ML estimates for real and hypothetical materials.

Formula & Method & Density [g/cc] \\
\hline
non-crystalline Al$_{0.87}$Si$_{0.07}$Y$_{0.06}$O$_{1.535}$ & an ML model of a learned potential & 3.06 \\
amorphous Si75La21Ti4 oxynitride with 36% N & an ML model of a learned potential & 3.62 \\